- ErSnSe [Pnma]: ML-r2SCAN ε″ (interband, 0.75 eV) 14.6